These calculated values have been blurred a little, so none is exact

## monoclinic HfO2 (space group P21/c), C on O's site next to S on O's site
approximate HSE06 results
remark: C_O–S_O(+6) may not be converged; the host may rearrange around C_O(+6); C_O(+6) may not be converged; a level of C_O–S_O may be missing
binding energy of the pair in charge state +6: 1.74 eV